Machine-learning estimates for possibly hypothetical materials:

ML-DFT-r2SCAN run on tetragonal Rb4Ca3F10 (P42/mnm, no. 136) finished: r2SCAN electronic dielectric constant = 2.01
ML-HSE06 with spin–orbit coupling run on In0.625Ga0.375As/Ge0.96875Sn0.03125 heterojunction (substrate: InP(001)) (remark: this method failed a lab check) finished: ΔE_v (In0.625Ga0.375As relative to Ge0.96875Sn0.03125) = -0.59 eV